Properties predicted by machine learning for real and hypothetical materials.

crystal & space group & theory & result \\
\hline
orthorhombic Co$_2$Ga$_4$Mn & Immm & ML-r²SCAN, quasi-harmonic to first order & r2SCAN-calculated average linear thermal expansivity at T = 300 K 14.3 ppm/°C \\
hexagonal AlGe$_6$Ru$_6$ & P6/mmm & ML-r2SCAN & average linear thermal expansivity at T = 300 K 9.3 ppm/°C \\
orthorhombic Co$_5$GaTi$_2$ & Pba2 & ML-r2SCAN & average linear thermal expansivity at T = 300 K 10.3 ppm/°C \\
Ti6FeCu2Re12Mo36 & Cc & ML-r2SCAN & average linear thermal expansivity at T = 300 K 5.7 ppm/°C \\
cubic Al$_3$InP$_4$ & P$\bar{4}$3m & ML-r²SCAN+rVV10 & average linear thermal expansivity at T = 300 K 3.6 ppm/°C \\
hexagonal CSc$_2$Se & P6$_3$/mmc & ML-r²SCAN, quasi-harmonic to first order & r2SCAN-calculated average linear thermal expansivity at T = 300 K 9.7 ppm/°C \\
cubic Pd$_{16}$Se$_7$ & I$\bar{4}$3m & ML-r²SCAN, quasi-harmonic to first order & r2SCAN-calculated average linear thermal expansivity at T = 300 K 11.7 ppm/°C \\
cubic AlDy$_3$O$_6$ & Ia$\bar{3}$ & ML-r2SCAN & average linear thermal expansivity at T = 300 K 7.8 ppm/°C \\
MnZnB & Cmcm & ML-r2SCAN & average linear thermal expansivity at T = 300 K 14.9 ppm/°C \\
Ga2B & Cmcm & ML-r2SCAN & average linear thermal expansivity at T = 300 K 15.6 ppm/°C \\
orthorhombic BiPbTi$_6$ & Amm2 & ML-r²SCAN, quasi-harmonic to first order & r2SCAN-calculated average linear thermal expansivity at T = 300 K 10.7 ppm/°C \\
orthorhombic CaF$_4$Mg & Cmc2$_1$ & ML-r²SCAN, quasi-harmonic to first order & r2SCAN-calculated average linear thermal expansivity at T = 300 K 17.1 ppm/°C \\